These calculated values have been blurred a little, so none is exact.

The approximate DFT-r2SCAN result for the upper bound to the energy barrier for migration in three dimensions of migration of the Fe interstitial in rutile SnO₂ (P4₂/mnm, #136, triply positive, unpaired electrons: 5) is 2.25 eV.
Result for Sc replacing Si in 4H-SiC (P6₃mc, #186), approximate DFT-r2SCAN level, acceptor ionization energy (0/-): 0.39 eV.
This section concerns P on Si's site next to a vacancy of C in 4H-SiC (P63mc), whose transition level ε(0/-) measured down from the CBM in approximate DFT-HSE06 is 0.56 eV.
Approximate r2SCAN+rVV10 with HSE06 band edges puts the conduction band offset ΔEc (positive if lower in the substrate) for a MgTi₂O₅ (023) (Cmcm)/Ta₃N₅ (023) (Cmcm) stack at 0.98 eV.
With exchange and correlation described by approximate dielectric-dependent hybrid + SOC, the conduction band offset ΔEc (positive if lower in the first layer) for the β-(AlₓGa₁₋ₓ)₂O₃ (x = 0.125)–β-Ga₂O₃ heterointerface grown on β-In₀.₂₅Ga₁.₇₅O₃(001) is about -0.38 eV.
Turning to F replacing N neighboring Ge replacing Ga in wurtzite GaN (P6₃mc, #186), the approximate DFT-r2SCAN energy of the lowest-lying structure found with net charge +3 and pair distance 4.54 Å, referenced to the closest pair amounts to about -1.0 eV.
What does approximate r2SCAN+rVV10 with HSE06 band edges give for the conduction band offset ΔEc (positive if lower in the bottom layer) of BiOCl on MoSTe (remark: unreliable, as it has next to no gap)? about -0.92 eV.
The value we adopt for the approximate DFT-r2SCAN dopant–vacancy binding energy (positive for a bound pair) of the Au–vacancy pair moving on the Cu sublattice in fcc Cu (Fm3̄m, #225) is 0.23 eV.
As for Si replacing Y neighboring Zr replacing Y in cubic Y₂O₃, the transition level ε(3+/2+) measured from the VBM with approximate PBE0 comes out at 0.71 eV.
For reference, the approximate HSE06 + SOC conduction band offset ΔEc (positive if lower in the first layer) for Si0.34375Ge0.65625/Si0.875Sn0.125 on Si0.75Ge0.25(001) is -0.17 eV.
The energy barrier for three-dimensional migration that approximate DFT-r2SCAN assigns to the N–vacancy pair moving on the O sublattice in zircon-type ZrSiO₄ (I4₁/amd, #141, singly negative) (remark: At the highest saddle the closed shell isn't the lowest electronic state) is about 4.57 eV.
Method: approximate DFT-HSE06; property: complex binding energy (neutral pair from neutral constituents, isolated defects minus complex); structure: Hf replacing Al neighboring Mg replacing Al in w-AlN; value: about 4.6 eV.
